Machine-learning estimates, not calculations

Crystal, Functional, W_sep [J m-2]
film of Hf5Ge3 (0001) on V2AlC (0001), estimated r²SCAN+rVV10, 4.33